Formula & Symmetry & Theory & Phonon-limited resistivity at 300 K [μΩ cm] \\
\hline
Y$_{3}$NiC$_{2}$ & P$\bar{3}$1m & ML-GGA-PBEsol & 51 \\
Cu$_{6}$ZnSn & Amm2 & ML-r2SCAN meta-GGA & 6.5 \\
LiCeFe$_{6}$Co$_{2}$GeRh & P2$_{1}$/m & ML-r2SCAN meta-GGA & 42.7 \\
NdCoSi & P2$_{1}$3 & ML-GGA-PBEsol & 84 \\
Ca$_{6}$La$_{4}$Ge$_{5}$Au$_{10}$ & Pmc2$_{1}$ & ML-r2SCAN meta-GGA & 99 \\
Er$_{4}$V$_{5}$Ge$_{2}$S$_{6}$ & R$\bar{3}$m & ML-PBEsol+SOC & 106 \\
FeGaGe$_{2}$ & P$\bar{3}$m1 & ML-r2SCAN meta-GGA & 44.0 \\
Ti$_{4}$BC$_{2}$ & Cmcm & ML-r2SCAN meta-GGA & 36.5 \\
Sr$_{2}$ZnAl$_{7}$ & P4mm & ML-GGA-PBEsol & 17.4 \\
Sc$_{4}$Ti$_{11}$N$_{14}$ & C2/m & ML-r2SCAN meta-GGA & 33.6 \\
Ni$_{13}$In$_{9}$ & C2/m & ML-PBEsol+SOC & 25.5 \\
ScTi$_{2}$C$_{3}$ & I4/mmm & ML-GGA-PBEsol & 11.9 \\
Ti13Nb3Si7SnC12 & P-1 & ML-GGA-PBEsol & 31.1 \\
HoPt$_{4}$Si & P6/mmm & ML-r2SCAN meta-GGA & 25.2 \\
Ca$_{12}$Tl$_{2}$In$_{17}$Ni & Pbcm & ML-PBEsol+SOC & 66 \\
WSi & I4$_{1}$/amd & ML-PBEsol+SOC & 26.1 \\
TiVTe6Pd & C2/m & ML-GGA-PBEsol & 114 \\
Ag$_{3}$BrF$_{3}$ & C2/m & ML-r2SCAN meta-GGA & 105 \\
Ti$_{4}$FeCo$_{5}$ & P4/mmm & ML-PBEsol+SOC & 23.4 \\
Gd$_{2}$PdAs$_{2}$ & P6$_{3}$/mmc & ML-r2SCAN meta-GGA & 69 \\
Zr$_{2}$NiBi & P2$_{1}$/m & ML-r2SCAN meta-GGA & 66 \\
Ru$_{5}$Rh$_{7}$ & P3m1 & ML-r2SCAN meta-GGA & 12.0 \\
PrMo$_{2}$Si$_{2}$C & P4/mmm & ML-GGA-PBEsol & 40.7 \\
Sr$_{2}$AgIn$_{5}$ & Cmcm & ML-PBEsol+SOC & 43.6 \\
Ca$_{3}$La$_{3}$YCu$_{3}$Au$_{3}$ & P4/n & ML-GGA-PBEsol & 76 \\
CoNi$_{5}$Pt$_{2}$ & C2/m & ML-r2SCAN meta-GGA & 4.8 \\
SmVPb & P6$_{3}$mc & ML-r2SCAN meta-GGA & 107 \\
Pa$_{4}$ZnCo$_{3}$ & P6$_{3}$/mmc & ML-r2SCAN meta-GGA & 69 \\
B$_{2}$MgSi & P6$_{3}$/mmc & ML-r2SCAN meta-GGA & 13.6 \\
ZnSi & Immm & ML-r2SCAN meta-GGA & 9.8 \\
Ca$_{3}$MgAg$_{2}$ & P4/mmm & ML-r2SCAN meta-GGA & 13.2 \\
Y$_{3}$CTe & Pm$\bar{3}$m & ML-r2SCAN meta-GGA & 57 \\